Estimates, from a fitted model

Columns: ML-estimated heat conductivity [W/mK]; ML-estimated Debye temperature [K]; ML-estimated melting temperature [K]
In2SiO5 (C2/c) = 6.5 460 1982
Pr5As2O10Cl = 1.5 327 1791
BeAl1.97Cr0.03O4 = 27 1039 2226
HfMn6Ir6 = 17 343 2073
Co3LuCa4O10 = 2.4 417 1782
SnTe5 = 4.7 144 709
KCuS = 2.1 262 1050
Ba2B2O5 = 2.7 274 1533